Estimates, from a fitted model

Columns: ML-estimated direct bandgap [eV]; ML-estimated bandgap [eV]; ML-estimated temperature of fusion [kelvin]; ML-estimated dielectric constant; ML-estimated atomic volume Ω [Å³ per atom]
GeO0.3Te0.7 0.73, 0.74, 789, 34.0, 25.3
Ba2 Na1 S5 Tl3 2.07, 1.9, 1106, 21.0, 28.1
Na1 P2 Se6 Y1 2.46, 2.1, 1055, 11.6, 25.1
Sn0.9In0.1S 1.29, 1.1, 971, 42.3, 24.7
La2 O12 Te3 W1 4.02, 3.7, 1328, 19.1, 14.81
Al2 S3 Se1 Tl2 2.25, 2.5, 1114, 23.9, 24.8
GeS0.7Se0.3 1.45, 1.4, 871, 20.7, 21.2
As3 Ge1 K5 1.39, 1.1, 981, 11.0, 31.8